# Properties predicted by machine learning for materials that may not exist (not calculations)

tetragonal Zr$_{4}$ZnTe (P$\bar{4}$m2)
functional: ML-r2SCAN
density of states at the Fermi level: 0.67 per eV per atom

cubic Hg$_{2}$Ni$_{2}$SF$_{6}$ (Fd$\bar{3}$m)
functional: ML-r2SCAN+U
largest sphere-integrated spin magnetisation: 1.77 μB

Ge5H2AgN5 (No. 33)
functional: ML-r2SCAN+rVV10
effective mass of electrons along the crystallographic c axis: 0.70 mₑ

(10$\bar{1}$0) rhombohedral TlSmS$_{2}$ surface (R$\bar{3}$m)
functional: ML-r2SCAN+rVV10
remark: 4f levels left out
estimated surface bandgap E$_{g}$: 1.70 eV

triclinic Ba$_{6}$Na$_{2}$WSe$_{3}$S$_{7}$ (P1)
functional: ML-r2SCAN+rVV10 shifted to the HSE06 gap
RI (long-wavelength limit): 2.37

Ni(111) coating on Ta-terminated 211 MAX-type Ta$_{2}$AlC(0001)
functional: ML-r2SCAN+rVV10
metal–substrate distance: 2.14 angstrom

monoclinic silver antimony sulfide (AgSbS$_{2}$) (P2$_{1}$)
functional: ML-r2SCAN with spin–orbit coupling
SOC-induced valence-band spin splitting: 11.07 meV

monoclinic Th$_{4}$Sn$_{5}$Ge$_{2}$ (P2/m)
functional: ML-r2SCAN
g(E$_{F}$): 0.428 per eV per atom